A fitted model's guesses for real and hypothetical materials (not simulated directly)

We ran ML-r2SCAN on non-crystalline Y–Ta–O–N (18.5 at.% Y, 17.8 at.% Ta, 46.5 at.% O and 17.2 at.% N) (remark: a learned potential made the glass) and found that its static dielectric constant is 22. We ran ML-r2SCAN on non-crystalline Hf$_{25}$Mg$_{9.2}$La$_{2.6}$O$_{63.2}$ (remark: a learned potential made the glass) and found that its static dielectric constant is 18. When amorphous Hf69P31 oxynitride with 10% N is calculated with ML-r2SCAN (remark: a learned potential made the glass), the static dielectric constant is 13. We ran ML-r2SCAN on non-crystalline Sn$_{29.9}$In$_{3.1}$Ga$_{1}$O$_{66}$ (remark: a learned potential made the glass) and found that its static dielectric constant is 15. When non-crystalline Si$_{20.3}$Ti$_{10.5}$B$_{3}$O$_{66.2}$ is calculated with ML-r2SCAN (remark: a learned potential made the glass), the static dielectric constant is 6.4. We ran ML-r2SCAN on non-crystalline Ge$_{18.8}$W$_{7}$Ta$_{4.5}$O$_{69.7}$ (remark: a learned potential made the glass) and found that its static dielectric constant is 8. We ran ML-r2SCAN on amorphous Sn72In15Al13 oxide (remark: a learned potential made the glass) and found that its static dielectric constant is 14. When non-crystalline P$_{22}$Al$_{8.2}$Zn$_{1.3}$O$_{68.6}$ is calculated with ML-r2SCAN (remark: a learned potential made the glass), the static dielectric constant is 4.7. When non-crystalline AsSbSe (atomic ratio As:Sb:Se = 11:4:85) is calculated with ML-r2SCAN (remark: a learned potential made the glass), the static dielectric constant is 10. When non-crystalline Ta$_{24.7}$Al$_{5.4}$O$_{69.9}$ is calculated with ML-r2SCAN (remark: a learned potential made the glass), the static dielectric constant is 16. When non-crystalline B$_{21.7}$Al$_{10.4}$Si$_{6.6}$O$_{61.3}$ is calculated with ML-r2SCAN (remark: a learned potential made the glass), the static dielectric constant is 4.4. We ran ML-r2SCAN on amorphous Bi71Co29 oxide (remark: a learned potential made the glass) and found that its static dielectric constant is 23. When non-crystalline Sc–W–O–N (36.3 at.% Sc, 5.4 at.% W, 33.2 at.% O and 25 at.% N) is calculated with ML-r2SCAN (remark: a learned potential made the glass), the static dielectric constant is 24. When non-crystalline GeAsTeSe (atomic ratio Ge:As:Te:Se = 13:23:28:36) is calculated with ML-r2SCAN (remark: a learned potential made the glass), the static dielectric constant is 14. We ran ML-r2SCAN on amorphous Ni63Bi37 oxide (remark: a learned potential made the glass) and found that its static dielectric constant is 19. We ran ML-r2SCAN on amorphous Cr62Ge32Mo6 oxide (remark: a learned potential made the glass) and found that its static dielectric constant is 9.